ML-r2SCAN gives Ti₃Sb₂Rh (space group P2/m) a shear modulus of 47.8 GPa. ML-r2SCAN predicts that Mg3Si3Te4C6N6 (space group P1) has a shear modulus of 14.7 GPa. ML-r2SCAN predicts that Li3Sr2TaN4 (space group P4/mcc) has a shear modulus of 50 GPa. ML-r2SCAN gives Ho₂HfAl₄Cu₄SiGe₃ (space group P4̄m2) a shear modulus of 62 GPa. ML-r2SCAN predicts that VOsSi (space group Pnma) has a shear modulus of 110 GPa. ML-r2SCAN+U gives Sb₃Mn₄Fe₃O₁₂Se (space group P4̄3n) a shear modulus of 19.2 GPa. ML-r2SCAN predicts that Sr₃Ga₂ (space group C2/m) has a shear modulus of 13.7 GPa. ML-r2SCAN predicts that SrRhPd4Ag2 (space group P4/mmm) has a shear modulus of 36.5 GPa. ML-r2SCAN+rVV10 predicts that CaYInTe₄ (space group P1̄) has a shear modulus of 16.2 GPa. ML-r2SCAN predicts that CaHf₂Pd₃ (space group Cm) has a shear modulus of 32.2 GPa. ML-r2SCAN gives Rb₂GeAs₂ (space group Ibam) a shear modulus of 8.1 GPa. ML-r2SCAN+rVV10 predicts that SnTaNbO₆ (space group Cm) has a shear modulus of 55 GPa.